Values estimated by a neural network for possibly hypothetical materials (not first-principles results):

* Cu2FeCrO5 in Pmc21, (010) surface: ML-RPBE adsorption energy of OH by RPBE 0.47 eV
* monoclinic Ba1 La1 Li1 O6 Te1 in Pc: ML-r2SCAN meta-GGA shear modulus 48.4 GPa